Surrogate-model predictions

ML-estimated r2SCAN+rVV10 run on cubic YP(100)/orthorhombic ScGe2(010) stack finished: work of separation W_sep = 1.2 J/m²
ML-estimated r2SCAN+rVV10 run on Sr(001) in contact with TiB(101) (remark: this method has passed no lab check, and failed one on pairs that react) finished: work of separation W_sep = 1.9 J/m²